These calculated values have been blurred a little, so none is exact.

We report the approximate r2SCAN+rVV10 with HSE06 band edges electron barrier for Ag<sub>2</sub>SO<sub>4</sub> (011) [Fddd] covered by PdAs<sub>2</sub> (110) [Pa-3] (remark: this method failed a lab check: a barrier's change between two metals on one substrate) as 1.37 eV.
Within the approximate r2SCAN+rVV10 with HSE06 band edges approximation, the electron barrier for KSmS<sub>2</sub> (10-11) [R-3m] covered by Bi (0001) [R-3m] (remark: this method failed a lab check: a barrier's change between two metals on one substrate; 4f levels left out) takes the value about 1.4 eV.
The electron barrier obtained with approximate r2SCAN with HSE06 band edges for an ErPt<sub>2</sub>/Si (111) stack (remark: this method failed its lab check; 4f levels left out) is about 0.5 eV.
For Ca<sub>5</sub>P<sub>3</sub>O<sub>12</sub>F (0001) [P6<sub>3</sub>/m] covered by FeSn (0001) [P6/mmm] (remark: this method failed a lab check: a barrier's change between two metals on one substrate), approximate r2SCAN+rVV10 with HSE06 band edges gives the electron barrier as about 3.8 eV.
The approximate r2SCAN with HSE06 band edges functional places the electron barrier for a FeB<sub>4</sub>/4H-SiC (000-1) stack (remark: this method failed its lab check) at about 1.28 eV.
Estimated electron barrier for BaTiO<sub>3</sub> (11-20) [R3m] covered by ZrC (100) [Fm-3m] (remark: this method failed a lab check: a barrier's change between two metals on one substrate) (approximate r2SCAN+rVV10 with HSE06 band edges): about 0.36 eV.
For the electron barrier for a Pt<sub>3</sub>Te<sub>4</sub>/4H-SiC (000-1) stack (remark: this method failed its lab check), the approximate r2SCAN with HSE06 band edges value is 1.4 eV.
